# Approximate values from a learned model for materials that may not exist (not calculations)

* Mg0.25Zn0.75O/In0.25Al0.6875Ga0.0625N on GaN(0001): ML-HSE06 with spin–orbit coupling (remark: this method failed a lab check) hole barrier from the first layer into the second 0.1 eV
* Co3 Ga1 Mg3 in I4mm: ML-LDA bulk modulus 90 GPa
* La0.5Y0.5Sc0.75Lu0.25O3/KTaO3 on KNbO3(001): an ML model of a dielectric-dependent hybrid with spin–orbit coupling (remark: this method failed a lab check) electron barrier from the first layer into the second -2.8 eV
* Ca2 Ni1 Pd3(10-11) slab in R-3m: ML-r2SCAN+rVV10 surface energy 1.4 J/m²
* C1 Pt1(0001) slab in R-3m: ML-GGA-PBEsol work function 5.3 eV
* Ge3As4 in P-43m, (211) surface, from the bulk band edges: ML-r²SCAN ionization potential 5.0 eV
* Ca1 O6 Pd1 Te1 in P312: ML-r²SCAN mean electron effective mass 3 electron masses
* Br1 Cu1 Eu1 Te1 in P4/nmm: ML-HSE predicted band gap 2.1 eV
* Mg1 Sn1 Y1 in Pnma: ML-r²SCAN bulk modulus 61 GPa
* CoAl(110)–W2C(101) interface: ML-r2SCAN+rVV10 (remark: this method failed a lab check) work of separation 3.8 J/m²
* film of Sc2Pt on ZnSe(001): ML-r2SCAN with HSE06 band edges (remark: this method failed a lab check) electron barrier 0.7 eV
* Al1 Ge2 Mg2 P5 in C2221: ML-r²SCAN hole mass 0.7 m_e
* Ag8Al7SbO16 in P1: ML-r2SCANh formation energy -2.0 eV per atom
* O6 Se2 Ti1 in P-3m1: ML-r2SCAN+rVV10 hole mass 2.0 m_e
* Ba5 Pd2 Zn5 in C2/m: ML-r²SCAN bulk modulus 26 GPa
* Ga2 Sr1 Te4(011) slab in Cccm: ML-r²SCAN surface energy 0.2 J/m²
* SrI2-type EuI2(010) slab: ML-r²SCAN ionization potential 3.8 eV
* Au(100)–monolayer ZrS2 interface: ML-r2SCAN+rVV10 unrelaxed work of separation 0.7 J/m²
* Au1 Br2 K1 in C2/m: ML-r2SCAN+rVV10 mean electron effective mass 0.6 electron masses
* Nb impurity in Al at T = 650 K: ML-r²SCAN free energy of segregation to grain boundaries -0.4 eV
* InNb4O6 in P4/mmm, O migration by the vacancy mechanism, path: the easiest: ML-r2SCAN on a learned potential's paths migration barrier 1.4 eV
* Mn1 O5 Zn4(11-20) slab in R3m: ML-r2SCAN+U ionization potential 5.2 eV
* Co6 Fe4 Pt7 Rh6 in P4/mmm: ML-r²SCAN plasma frequency 4.9 eV
* Cu1 Pd2 Ti2 in Cmcm: ML-r²SCAN formation energy -0.4 eV per atom